Approximate values: calculated results with some random noise added.

The approximate r²SCAN+rVV10 with HSE06 band edges result for the valence-band edge of Sr2NI above that of In6S7 of R-3m Sr2NI(10-14) on P21/m In6S7(001) is about -1.80 eV.
Our approximate PBE0 estimate of the binding energy E_b (La_Zr⁰ + Sr_Zr⁰ -> (La_Zr–Sr_Zr)⁰, positive = bound) for Sr on the Zr site complexed with La on the Zr site in m-zirconia (remark: the host may rearrange around La_Zr–Sr_Zr(0); the host may rearrange around Sr_Zr(0)) is about 0.91 eV.
The short answer is that the approximate r²SCAN relative energy of the most stable configuration found at 3.96 Å separation (q = -1, closest pair set to zero) for O on the S site complexed with Nb on the W site in tungstenite (tungsten disulfide) (P6_3/mmc, no. 194) is 0.2 eV.
Method: approximate HSE06 (VASP, unrelaxed, k points: 2); property: ΔΦ_Bn; structure: the P-doped a-Ti0.50Si0.50/Si contact (sample 8, dopant on Si site 2 in the film, coordination 2 Ti + 4 Si); value: -0.26 eV.
Within the approximate HSE approximation, the barrier to long-range migration in three dimensions for H diffusing interstitially in zinc blende aluminum arsenide (1- charge state) takes the value 0.9 eV.
Within the approximate HSE approximation, the E_seg (relative to bulk InP) for Te in place of As or P at the interface of In0.5Al0.5As on InP(001) (1.43×10¹⁴ per cm²) takes the value about 0.00 eV.
The entry for Mg2SiO4(100)/CuBS2(103) records the approximate r²SCAN+rVV10 with HSE06 band edges valence-band edge of Mg2SiO4 above that of CuBS2 as -2.35 eV.
The value we adopt for the approximate r²SCAN segregation energy relative to bulk silicon of Ge on (001) Si with B substitution for either Ge or Si at the interface (0.84·10¹⁴ at./cm²) is about -0.32 eV.
For Ca3SnO(100)/PbSe(100), approximate r²SCAN+rVV10 with HSE06 band edges gives the conduction-band edge of Ca3SnO above that of PbSe as about 1.06 eV.
Within the approximate r²SCAN approximation, the migration barrier E_m in the [0 1 0] direction for vanadium diffusing interstitially in ordered crystalline IGZO (4+ charge state, unpaired electrons: 1) (remark: In r2SCAN a form with the displaced host atom further from the guest, or the host further rearranged, lies up to 0.4 eV below the lowest compact form) takes the value about 0.9 eV.
In the case of antisite Ga on the Zn sublattice complexed with antisite Ga on the Zn sublattice in monoclinic IGZO (P2/m, no. 10, ordered mixed crystal), the binding energy E_b (neutral defects, positive = bound) from approximate HSE is about -0.11 eV.
For vacancy-assisted diffusion of substitutional Bi on Ge sites in diamond-cubic germanium (2- charge state, unpaired electrons: 1) (remark: At the lowest form or the saddle a carrier is only weakly bound, and spreads over much of the supercell; The program warned of excitonic_instability at the lowest form or on the highest hop, so an electronic state may not be the lowest), approximate r²SCAN gives the barrier to long-range migration in three dimensions as about 1.6 eV.
